ML-r2SCAN+U shifted to the HSE06 gap gives monoclinic K4GdNp3O12 in C2/m, no. 12 a birefringence at 589 nm of 0.037.
ML-r2SCAN+rVV10 gives orthorhombic Ge3Se in Pmm2, no. 25 a reflectance (650 nm) of 46.3 %.
ML-r2SCAN meta-GGA gives monoclinic Sr2Sc2Cu8Ni5 in C2/m, no. 12 a resistivity times mean free path along worst axis of 23.8 ×10⁻¹⁶ Ω m².
ML-r2SCAN+rVV10 gives orthorhombic Sr3Y2P4 in Pnnm, no. 58 a bulk over shear modulus of 1.74.